However they are worded, all statements below give machine-learned estimates of the named method's results, not calculations or measurements. Some random noise has been added.

In the case of Zr on Ga's site next to interstitial Hf in zinc-blende GaAs (F-43m), the binding energy for neutral pair from neutral constituents (positive means attraction) from ML-predicted hybrid DFT (HSE06) is 1.3 eV.
Modelling Ag(111) on OsO$_2$(101) with 3/4 ML of fluorine between them (remark: not checked against measurements) with ML-predicted DFT (r2SCAN), one finds that the interfacial work of separation (both surfaces relaxed, impurity retained by the one that binds it more strongly) is 1.71 J m⁻².
The short answer is that the ML-predicted hybrid DFT (HSE06) total vacancy-dopant binding energy for the vacancy-dopant cluster BiGa3V in diamond-cubic Ge (Fd-3m) (remark: all defects neutral) is 3.2 eV.
With ML-predicted r2SCAN+rVV10, the interfacial work of separation for the TiN(001)/SrF$_2$(110) interface with 7.8 atoms/nm² of phosphorus (remark: this method failed a lab check: a work of adhesion's change between two substrates) is 0.5 J m⁻².
[ML-predicted hybrid DFT (HSE06)] The E_b for neutral defects (> 0 is attractive) for the nitrogen-platinum pair (N_O–Pt_i) in α-tin monoxide (P4/nmm, #129) is 0.91 eV.
The short answer is that the ML-predicted DFT (r2SCAN) segregation energy for Mo on SiGe(110) with carbon on a host lattice site at the interface (remark: an idealized interface) is about -1.26 eV.
Turning to the Ge–Bi complex ($\mathrm{Ge_{Ga}}$–$\mathrm{Bi_{As}}$) in CuAu-I ordered GaInAs$_2$ (P$\bar{4}$m2, no. 115, an ordered alloy), the ML-predicted hybrid DFT (HSE06) binding energy (positive if they attract) (between neutral defects) amounts to about 0.3 eV.
The short answer is that the ML-predicted DFT (r2SCAN) bulk-to-interface transfer energy (dopant energy at the best interface site minus that in the semiconductor) for antimony substituting for Si sitting between the Rh$_2$Si film and the Si(110) surface (remark: an idealized interface) is about -0.99 eV.
Modelling Mg(0001) bonded to Ti$_2$N(111) with 1.2e15 hydrogen atoms per square centimetre in between (remark: this method has passed no lab check, and failed one on pairs that react) with ML-predicted r2SCAN+rVV10, one finds that the separation energy per unit area (after relaxation, impurity kept on the side that minimizes the energy) is 1.29 J m⁻².
Entry for a layer of Cu(111) on a substrate of MoSi-terminated Mo$_3$Si(001) with an amount of oxygen equivalent to 0.59 ML sandwiched between them (remark: this method has passed no lab check, and failed one on pairs that react): ML-predicted r2SCAN+rVV10 relaxed interfacial work of separation = 1.44 J m⁻².
